Task: estimate the ML-r2SCAN+rVV10 shifted to the HSE06 gap result for Cs₂TiTe₃ in #63.
Answer: refractive index n_c at 589 nm 2.94

Task: estimate the ML-r2SCAN+rVV10 shifted to the HSE06 gap result for Cd2ZnAsI3 in Pm.
Answer: refractive index n_c at 589 nm 2.60

Task: estimate the ML-r2SCAN+rVV10 shifted to the HSE06 gap result for thallium niobate in #148.
Answer: refractive index n_c at 589 nm 2.29

Task: estimate the ML-r2SCAN+rVV10 shifted to the HSE06 gap result for CaIn2Se4 in C2/m.
Answer: refractive index n_c at 589 nm 2.88

Task: estimate the ML-r2SCAN shifted to the HSE06 gap + SOC result for KTlAl₂Cl₈ in #148.
Answer: refractive index n_c at 589 nm 1.72

Task: estimate the ML-r2SCAN+U shifted to the HSE06 gap result for MgCoPdO₄ in #74.
Answer: refractive index n_c at 589 nm 2.83

Task: estimate the ML-r2SCAN shifted to the HSE06 gap result for Ba2CaO2Br2 in I4/mmm.
Answer: refractive index n_c at 589 nm 1.89

Q: What does ML-r2SCAN+U shifted to the HSE06 gap give for BaFeIrO₆ in #149?
A: The refractive index n_c at 589 nm is 2.76.

Task: estimate the ML-r2SCAN+rVV10 shifted to the HSE06 gap result for BiGa₂S₄ in #126.
Answer: refractive index n_c at 589 nm 2.74

Task: estimate the ML-r2SCAN+rVV10 shifted to the HSE06 gap result for NbO₂N in #63.
Answer: refractive index n_c at 589 nm 2.71

Q: What does ML-r2SCAN shifted to the HSE06 gap give for Y3Al5SiO14 in P3?
A: The refractive index n_c at 589 nm is 1.79.

Q: What does ML-r2SCAN+U shifted to the HSE06 gap give for Tl₂UGe₅ in #62?
A: The refractive index n_c at 589 nm is 4.78.

Task: estimate the ML-r2SCAN shifted to the HSE06 gap result for InBN₂ in #2.
Answer: refractive index n_c at 589 nm 2.31

Q: What does ML-r2SCAN shifted to the HSE06 gap give for CuSn(CO₃)₂ in #148?
A: The refractive index n_c at 589 nm is 1.95.

Task: estimate the ML-r2SCAN shifted to the HSE06 gap result for Ca₂BeWN₄ in #31.
Answer: refractive index n_c at 589 nm 2.39

Task: estimate the ML-r2SCAN+U shifted to the HSE06 gap result for Ca₄ZnRe₂O₁₂ in #166.
Answer: refractive index n_c at 589 nm 2.46

Task: estimate the ML-r2SCAN shifted to the HSE06 gap result for K3Na2Li3PtS6 in R-3.
Answer: refractive index n_c at 589 nm 2.29

Task: estimate the ML-r2SCAN+rVV10 shifted to the HSE06 gap result for Mg₃AlSb₃ in #64.
Answer: refractive index n_c at 589 nm 4.93

Task: estimate the ML-r2SCAN shifted to the HSE06 gap result for K₂BaSi₂O₅(CO₃) in #182.
Answer: refractive index n_c at 589 nm 1.58

Q: What does ML-r2SCAN shifted to the HSE06 gap give for Cd6B2C2BrN2Cl3 in C2/c?
A: The refractive index n_c at 589 nm is 2.25.

Q: What does ML-r2SCAN+rVV10 shifted to the HSE06 gap give for Rb₃U₃TaNb₂S₁₈ in #149?
A: The refractive index n_c at 589 nm is 2.80.

Task: estimate the ML-r2SCAN shifted to the HSE06 gap result for MgCr₂ZrSe₆ in #146.
Answer: refractive index n_c at 589 nm 3.73

Q: What does ML-r2SCAN+rVV10 shifted to the HSE06 gap give for Ge3H5N3O2 in Pna21?
A: The refractive index n_c at 589 nm is 1.81.

Q: What does ML-r2SCAN+rVV10 shifted to the HSE06 gap give for Na₄S₂Se₅ in #2?
A: The refractive index n_c at 589 nm is 2.75.

Q: What does ML-r2SCAN+rVV10 shifted to the HSE06 gap give for MgInAuSe4 in P2/m?
A: The refractive index n_c at 589 nm is 3.56.

Q: What does ML-r2SCAN shifted to the HSE06 gap give for CsRb₂BeH₅ in #140?
A: The refractive index n_c at 589 nm is 1.70.

Q: What does ML-r2SCAN shifted to the HSE06 gap give for LiCuMg₂S₄ in #111?
A: The refractive index n_c at 589 nm is 1.91.

Q: What does ML-r2SCAN shifted to the HSE06 gap give for YSc₂AlO₆ in #146?
A: The refractive index n_c at 589 nm is 1.95.

Q: What does ML-r2SCAN shifted to the HSE06 gap give for MgCrO4 in Pnc2?
A: The refractive index n_c at 589 nm is 2.49.

Q: What does ML-r2SCAN+rVV10 shifted to the HSE06 gap give for Sr₃Li₉La₂As₇ in #26?
A: The refractive index n_c at 589 nm is 3.69.

Q: What does ML-r2SCAN+rVV10 shifted to the HSE06 gap give for SiSBr in #12?
A: The refractive index n_c at 589 nm is 2.14.

Q: What does ML-r2SCAN+rVV10 shifted to the HSE06 gap give for CsAuBr2Cl in I4/mmm?
A: The refractive index n_c at 589 nm is 1.89.